Estimates, from a fitted model

# ML-estimated maximum zone-centre phonon frequency [THz]; ML-estimated compression modulus [GPa]
AgSb0.95As0.05F6: 19 26.4
ZnCl4O10: 33 21.4
YBi3(BO3)4: 38 83
ScAg3Se4: 7.4 54
NdB12: 33 214
In5C8: 39 88
Ge0.9Zn0.1: 8.0 66
GaFeF6: 19 29.5